Approximate values: calculated results with some random noise added.

The predicted hole barrier from Te into Rh2O3 for a tellurium (10-10) [P3121]/rhodium(III) oxide (010) [Pbcn] stack, using approximate r2SCAN+rVV10 with HSE06 band edges, is about 1.11 eV.
Approximate r2SCAN+rVV10 with HSE06 band edges hole barrier from Sb2Se3 into ZnIn2Se4 for an antimony selenide (100) [Pnma]/zinc indium selenide (100) [I-4] stack: 1.7 eV.
With the approximate r2SCAN+rVV10 with HSE06 band edges functional, the hole barrier from Zn2SnO4 into InAs for a zinc orthostannate (010) [Imma] [spinel (110)]/indium arsenide (110) [F-43m] stack works out to -2.0 eV.
Using approximate r2SCAN+rVV10 with HSE06 band edges, we find that the hole barrier from Na2Se into Sb2S3 for a sodium selenide (110) [Fm-3m]/antimony trisulfide (100) [Pnma] stack is about -0.78 eV.
Approximate r2SCAN+rVV10 with HSE06 band edges | a boron arsenide (100) [F-43m]/Ag2SiS3 (001) [P21/c] stack | hole barrier from BAs into Ag2SiS3 | 2.28 eV
Note on a germanium (100) [Fd-3m]/ErNiSb (100) [F-43m] stack (remark: 4f levels left out): hole barrier from Ge into ErNiSb with approximate r2SCAN+rVV10 with HSE06 band edges is about -0.18 eV.
Entry for a lithium sulfide (110) [Fm-3m]/zinc tin arsenide (110) [I-42d] stack: approximate r2SCAN+rVV10 with HSE06 band edges hole barrier from Li2S into ZnSnAs2 = -2.64 eV.
As for a zinc sulfide (110) [F-43m]/BST50 (100) [I4mm] [perovskite (110)] stack, the hole barrier from ZnS into BaSrTi2O6 with approximate r2SCAN+rVV10 with HSE06 band edges comes out at 1.97 eV.
The short answer is that the approximate r2SCAN+rVV10 with HSE06 band edges hole barrier from Ba2TiO4 into KCl for a barium orthotitanate (10-1) [P21/c]/potassium chloride (110) [Fm-3m] stack is 1.85 eV.
For a Ba5Nb4O15 (0001) [P-3m1]/silver selenate (001) [Fddd] stack, we find the approximate r2SCAN+rVV10 with HSE06 band edges hole barrier from Ba5Nb4O15 into Ag2SeO4 to be -2.47 eV.
If approximate r2SCAN+rVV10 with HSE06 band edges is used for a zinc monoantimonide (001) [Pbca]/antimony telluride (0001) [R-3m] stack, the resulting hole barrier from ZnSb into Sb2Te3 is about 0.2 eV.
